Every entry in this file is a machine-learned estimate of what the listed functional would return, not a calculated or measured result. Some random noise has been added.

System: a monovacancy with three Be substituted in its first shell in Si after capturing an extra Sc atom between lattice sites; functional: ML-HSE06; interstitial binding energy (relative to the existing neutral cluster and a distant neutral interstitial, positive if bound): 3.34 eV.
According to ML-r2SCAN, the dopant segregation energy (positive if the dopant prefers the semiconductor interior to every interface site) for the Se_Ge substitutional defect at the boundary between Ge(001) and a film of amorphous HfO2 (remark: an idealized interface; a learned potential made the glass) equals about -1.0 eV.
Result for the first-neighbour pair formed by Al substituting for Ca and the Au_i defect in fluorite CaF2 (remark: all defects neutral), ML-HSE06 level, pairwise binding energy: 4.95 eV.
ML-r2SCAN | Mo(110) on zircon-type ScPO4(100) with a sheet density of 5.3e14 Ti atoms per cm² trapped beneath the film (remark: not checked against measurements) | interfacial work of separation (both surfaces relaxed, impurity retained by the one that binds it more strongly) | 1.1 J/m2
Entry for an extra Cr atom between lattice sites and a single Ga atom replacing Zn in adjacent positions in the ZnS lattice: ML-HSE06 defect binding energy (pair and separate parts all uncharged, positive means bound) = 1.0 eV.
This section concerns one W atom in an interstitial position and an extra C atom between lattice sites on neighbouring sites in fluorite CeO2, whose neutral-pair binding energy in ML-HSE06 is 1.7 eV.
We report the ML-r2SCAN+rVV10 relaxed separation work (lower of the values for leaving the impurity on the film or on the substrate) for Mo(110) on X1 oxyorthosilicate-type La2SiO5(-101) with 6.2 P atoms per square nanometre between them (remark: this method failed a lab check: a work of adhesion's change between two substrates) as 0.60 J/m².
The ML-HSE06 value of the interstitial binding energy (relative to the existing neutral cluster and a distant neutral interstitial, positive if bound) for one Mn atom in an interstitial position held at the dopant-decorated vacancy Ga2V in Ge is about 2.72 eV.
Our ML-r2SCAN estimate of the interface segregation energy (referenced to the dopant inside the semiconductor, negative if the best interface site attracts it) for the Ni interstitial at the boundary between Si(001) and a film of Rh3Se8 (remark: an idealized interface) is -0.71 eV.
The ML-r2SCAN functional places the separation energy per unit area (after relaxation, impurity kept on the side that minimizes the energy) for an interface holding 3.8 atoms/nm² of C between Mg(0001) and Hf-ended orthorhombic perovskite-type SrHfO3(101) (remark: not checked against measurements) at 1.1 J/m2.
We consider B occupying one Si site at the boundary between Si(110) and a film of Hf5Ge3 (remark: an idealized interface), for which the ML-r2SCAN interface segregation energy is about -1.7 eV.
For a system consisting of FeB-type TiSi(110) coated with Rh(111), with F impurities at 9.0e14 cm⁻² at the boundary (remark: this method has passed no lab check, and failed one on pairs that react), the ML-r2SCAN+rVV10 relaxed work of separation (impurity left on the energetically preferred surface) is 2.5 J/m².
ML-r2SCAN+rVV10 puts the work of separation after relaxation for La2SiO5(100) (X1 oxyorthosilicate structure) covered first with 8.6 atoms/nm² of C and then with Rh(111) (remark: this method failed a lab check: a work of adhesion's change between two substrates) at 1.1 J/m².
At the ML-HSE06 level, the neutral-pair binding energy (positive when the pair is more stable than its separate neutral parts) for a single Fe interstitial and Br at a site normally held by C side by side in SiC (P63mc) is 1.1 eV.
For a system consisting of Cu(111) in contact with Mo2N(001) (anti-anatase structure) across an interface containing B at a coverage of 0.45 ML (remark: this method has passed no lab check, and failed one on pairs that react), the ML-r2SCAN+rVV10 relaxed work of separation (impurity left on the energetically preferred surface) is 3.19 J/m².
